* melt-quenched amorphous Si0.33Al0.24Zn0.22Ba0.21O1.45: ML-r2SCAN (remark: a learned potential made the glass) static dielectric constant 8.9
* melt-quenched amorphous Ta0.63Si0.21La0.16O2.23: ML-r2SCAN (remark: a learned potential made the glass) static dielectric constant 15.1
* melt-quenched amorphous Se0.43As0.31Si0.15In0.11: ML-r2SCAN (remark: a learned potential made the glass) static dielectric constant 11.8
* melt-quenched amorphous N0.6Zr0.35O0.05 (2.878 g/cm3): ML-r2SCAN (remark: a learned potential made the glass) static dielectric constant 24.0
* amorphous Si87C13 at 2.428 g/cm³: ML-r2SCAN (remark: a learned potential made the glass) static dielectric constant 18.1
* melt-quenched amorphous Se0.44As0.42Sb0.14: ML-r2SCAN (remark: a learned potential made the glass) static dielectric constant 16.1
* melt-quenched amorphous Te0.38Ge0.32Se0.22Ga0.08: ML-r2SCAN (remark: a learned potential made the glass) static dielectric constant 20.6
* melt-quenched amorphous Si-C (35 at.% C, balance Si, 2.449 g/cm3): ML-r2SCAN (remark: a learned potential made the glass) static dielectric constant 16.1
* melt-quenched amorphous boron aluminum oxynitride (B0.68Al0.32O0.6N0.6): ML-r2SCAN (remark: a learned potential made the glass) static dielectric constant 6.27
* melt-quenched amorphous Zn0.63Al0.37O1.19: ML-r2SCAN (remark: a learned potential made the glass) static dielectric constant 10.5
* amorphous Hf80Zr15Ba5 oxide: ML-r2SCAN (remark: a learned potential made the glass) static dielectric constant 19.2
* melt-quenched amorphous Al0.62Nb0.17Hf0.13Pb0.08O1.7: ML-r2SCAN (remark: a learned potential made the glass) static dielectric constant 13.4
* amorphous La35Si27Cu24B14 oxide: ML-r2SCAN (remark: a learned potential made the glass) static dielectric constant 13.7
* melt-quenched amorphous magnesium silicon zirconium oxynitride (Mg0.45Si0.42Zr0.13O0.891N0.439): ML-r2SCAN (remark: a learned potential made the glass) static dielectric constant 10.8
* melt-quenched amorphous Te0.69Si0.17Ta0.14O2.07: ML-r2SCAN (remark: a learned potential made the glass) static dielectric constant 17.9
* melt-quenched amorphous Se0.45Ge0.28As0.27: ML-r2SCAN (remark: a learned potential made the glass) static dielectric constant 12.0
* melt-quenched amorphous Si-B-N-C (25 at.% B, 20 at.% N and 17 at.% C, balance Si, 2.394 g/cm3): ML-r2SCAN (remark: a learned potential made the glass) static dielectric constant 12.9
* amorphous Fe96Si4 oxynitride with 10% N: ML-r2SCAN (remark: a learned potential made the glass) static dielectric constant 14.9
* melt-quenched amorphous Al0.83B0.11Ti0.06Ox: ML-r2SCAN (remark: a learned potential made the glass) static dielectric constant 8.6
* melt-quenched amorphous Na0.63Hf0.37O1.05: ML-r2SCAN (remark: a learned potential made the glass) static dielectric constant 12.0
* melt-quenched amorphous In0.5Nb0.21Sn0.18Si0.11O1.86: ML-r2SCAN (remark: a learned potential made the glass) static dielectric constant 15.7
* melt-quenched amorphous Se0.33Bi0.31Te0.18S0.18: ML-r2SCAN (remark: a learned potential made the glass) static dielectric constant 28.4
* amorphous Ge17As6Se77: ML-r2SCAN (remark: a learned potential made the glass) static dielectric constant 8.2
* melt-quenched amorphous W0.53Ge0.39Zr0.08O2.53: ML-r2SCAN (remark: a learned potential made the glass) static dielectric constant 8.4
* amorphous B50S9Te41: ML-r2SCAN (remark: a learned potential made the glass) static dielectric constant 13.0
* melt-quenched amorphous Sn0.42Zn0.31Hf0.27O1.69: ML-r2SCAN (remark: a learned potential made the glass) static dielectric constant 15.9
* amorphous Si91Ni9 oxynitride with 6% N: ML-r2SCAN (remark: a learned potential made the glass) static dielectric constant 4.32
* melt-quenched amorphous ZnInSnOx (Zn:In:Sn = 52:36:12): ML-r2SCAN (remark: a learned potential made the glass) static dielectric constant 14.8
* melt-quenched amorphous aluminum boron lanthanum oxynitride (Al0.53B0.38La0.09O0.673N0.551): ML-r2SCAN (remark: a learned potential made the glass) static dielectric constant 9.7
* amorphous H40B23N30C7 at 1.964 g/cm³: ML-r2SCAN (remark: a learned potential made the glass) static dielectric constant 5.17
* melt-quenched amorphous Nb0.39Hf0.3Ge0.18Al0.13O2.13: ML-r2SCAN (remark: a learned potential made the glass) static dielectric constant 15.3
* amorphous W47Zn35Fe18 oxide: ML-r2SCAN (remark: a learned potential made the glass) static dielectric constant 11.7